Compound	Space group	Case	Method	Heat of solution from its element [eV]
cubic Mn	Fm-3m	isolated Sn solute atom	ML-DFT-r2SCAN	-0.04